Rough figures, taken from calculations and perturbed at random

SiC, Te_Si-V_Si pair, q = +1, 3C, unpaired electrons: 1 / approximate r2SCAN / energy barrier for diffusion (excluding formation) (in all three dimensions) 5.95 eV
monoclinic HfO2 (P21/c), Mg in place of one Hf atom beside substitutional La on the Hf sublattice / approximate HSE06 / binding energy at E_F = mid-gap 0.03 eV